Output of a DFT surrogate for known or invented materials (not calculations)

We ran ML-DFT (r2SCAN) on an amorphous SiO2/HfO2 gate stack with 50% In–50% Nb oxide dipole layer (remark: a learned potential made the glass; this method failed a lab check; the HfO2 is largely crystalline) and found that its change in threshold voltage is -0.139 V. We ran ML-DFT (r2SCAN) on an amorphous SiO2/HfO2 gate stack with 75% Sr–25% Zr oxide dipole layer (remark: a learned potential made the glass; this method failed a lab check; the HfO2 is largely crystalline) and found that its change in threshold voltage is -0.946 V. We ran ML-DFT (r2SCAN) on an amorphous SiO2/HfO2 gate stack with 75% Sn–25% Ti oxide dipole layer (remark: a learned potential made the glass; this method failed a lab check; the HfO2 is largely crystalline) and found that its change in threshold voltage is -0.071 V. When an amorphous SiO2/HfO2 gate stack with 75% Ti–25% Sc oxide dipole layer is calculated with ML-DFT (r2SCAN) (remark: a learned potential made the glass; this method failed a lab check; the HfO2 is largely crystalline), the change in threshold voltage is -0.066 V. When an amorphous SiO2/HfO2 gate stack with 75% Be–25% Ba oxide dipole layer is calculated with ML-DFT (r2SCAN) (remark: a learned potential made the glass; this method failed a lab check; the HfO2 is largely crystalline), the change in threshold voltage is -0.417 V. When an amorphous SiO2/HfO2 gate stack with 75% Rb–25% W oxide dipole layer is calculated with ML-DFT (r2SCAN) (remark: a learned potential made the glass; this method failed a lab check; the HfO2 is largely crystalline), the change in threshold voltage is -1.631 V. We ran ML-DFT (r2SCAN) on an amorphous SiO2/HfO2 gate stack with 50% Cs–50% B oxide dipole layer (remark: a learned potential made the glass; this method failed a lab check; the HfO2 is largely crystalline) and found that its change in threshold voltage is -1.485 V. When amorphous SiO2/HfO2 with an oxide layer of 75% Na and 25% Be is calculated with ML-DFT (r2SCAN) (remark: a learned potential made the glass; this method failed a lab check; the HfO2 is largely crystalline), the change in threshold voltage is -1.317 V. We ran ML-DFT (r2SCAN) on an amorphous SiO2/HfO2 gate stack with 75% Rh–25% Nb oxide dipole layer (remark: a learned potential made the glass; this method failed a lab check; the HfO2 is largely crystalline) and found that its change in threshold voltage is -0.332 V. We ran ML-DFT (r2SCAN) on amorphous SiO2/HfO2 with an oxide layer of 50% Ac and 50% Pm (remark: a learned potential made the glass; this method failed a lab check; the HfO2 is largely crystalline) and found that its change in threshold voltage is -0.585 V. We ran ML-DFT (r2SCAN) on an amorphous SiO2/HfO2 gate stack with 75% W–25% Ta oxide dipole layer (remark: a learned potential made the glass; this method failed a lab check; the HfO2 is largely crystalline) and found that its change in threshold voltage is -0.216 V. We ran ML-DFT (r2SCAN) on a-SiO2/BiO_x/a-HfO2 (3.6×10¹⁴ Bi atoms/cm² in the interlayer) (remark: a learned potential made the glass; this method failed a lab check; the HfO2 is largely crystalline) and found that its change in threshold voltage is -0.719 V.